Estimated by a model fitted to DFT

Formula	Symmetry	System	Functional	Result
anatase TiO2	-	vacancy of O next to interstitial Na	surrogate HSE06	neutral binding energy -0.14 eV
α-quartz SiO2	P3221	1NN complex of C substituting for O with Zn substituting for Si	estimated HSE06	pair binding energy (C_O(+2) + Zn_Si(0) → C_O–Zn_Si(+2)) 7.49 eV
diamond	-	P_C-O_i complex	ML-estimated HSE06	E_B (neutral) 0.85 eV
4H-SiC	-	nearest-neighbor pair of the C vacancy and W on the Si site	estimated HSE06	neutral binding energy 3.33 eV
silicon	-	nearest-neighbour configuration of a single Sn atom replacing Si and one Au atom in place of a host Si atom	ML-predicted HSE06	complex binding energy for total charge 0 0.22 eV
rutile SnO2	-	substitutional Zn on the Sn sublattice next to interstitial K	ML-estimated HSE06	defect-pair binding energy for Zn_Sn(-1) + K_i(+1) → Zn_Sn–K_i(0) 1.02 eV
wurtzite GaN	-	As on Ga's site next to interstitial N	ML-estimated HSE06	binding energy of the neutral pair 1.85 eV
sapphire (Al2O3)	-	Fe on Al's site next to interstitial H	ML-predicted HSE06	pair binding energy (Fe_Al(-1) + H_i(+1) → Fe_Al–H_i(0)) 1.23 eV
monoclinic HfO2	P21/c	nearest-neighbor pair of a S atom occupying an O site and Re at a Hf site	ML-predicted HSE06	complex binding energy for total charge +5 -0.97 eV
cuprite Cu2O	-	N on O's site next to Si on O's site	ML-estimated HSE06	equilibrium binding energy at the valence band's top 1.12 eV
β-Ga2O3	C2/m	complex of Na substituting for Ga and one S atom in place of a host O atom at nearest-neighbour separation	estimated HSE06	pair binding energy at total charge +4 5.15 eV
c-BN	-	one Fe atom in an interstitial position as a nearest neighbour of Si substituting for B	ML-HSE06	charge-conserving binding energy for Si_B(0) + Fe_i(-1) → Si_B–Fe_i(-1) 2.19 eV
wurtzite AlN	P63mc	nearest-neighbor pair of a Cr interstitial and Y replacing an Al atom	ML-estimated HSE06	binding energy (attraction positive) for Y_Al(0) + Cr_i(-1) → Y_Al–Cr_i(-1) 0.72 eV
HfZrO4	Pc	complex of substitutional lithium on the zirconium sublattice and a zirconium vacancy, an ordered alloy	surrogate HSE06	complex binding energy, Li_Zr(-3) + v_Zr(0) → Li_Zr–v_Zr(-3) 1.15 eV
baddeleyite (ZrO2)	-	Re replacing a Zr atom beside a Ga atom occupying a Zr site	ML-predicted HSE06	fixed-charge binding energy (q = +2) 0.93 eV
rock-salt MgO	-	B on Mg's site next to Ge on Mg's site	ML-estimated HSE06	binding energy (positive if they attract) (B_Mg(0) + Ge_Mg(-1) → B_Mg–Ge_Mg(-1)) 2.44 eV